# A fitted model's guesses (not simulated directly)

ML-DFT (r2SCAN) run on Ba2CaSi6O12N2 (P-3) finished: static dielectric constant = 9.2
ML-r²SCAN and r²SCAN+rVV10 run on Ga2InAg3S6 (P212121) finished: static dielectric constant = 9.4
ML-DFT (r2SCAN) run on K3LaTaNbO8 (P-1) finished: static dielectric constant = 22.9
ML-DFT (r2SCAN) run on SnZr3TeS7 (P3c1) finished: static dielectric constant = 21.8
ML-r²SCAN+rVV10 run on CaSrNF (R3m) finished: static dielectric constant = 15.9
ML-DFT (r2SCAN) run on CaBa2S3 (P-3m1) finished: static dielectric constant = 13.0
ML-r²SCAN and r²SCAN+rVV10 run on ZnMg2Ge2Se3S4 (P1) finished: static dielectric constant = 8.2
ML-DFT (r2SCAN) run on Hf4Nd2O11 (C2/c) finished: static dielectric constant = 18.2
ML-r²SCAN and r²SCAN+rVV10 run on CuGd2CsSe4 (Cmcm) finished: static dielectric constant = 14.1
ML-r²SCAN+U and HSE06 run on BaPdAlF7 (Cc) finished: static dielectric constant = 8.4
ML-DFT (r2SCAN) run on langasite-type NbGa3Sr3Si2O14 finished: static dielectric constant = 14.4
ML-PBE0 run on CaLi3Sr3TeHO8 (C2) finished: static dielectric constant = 13.9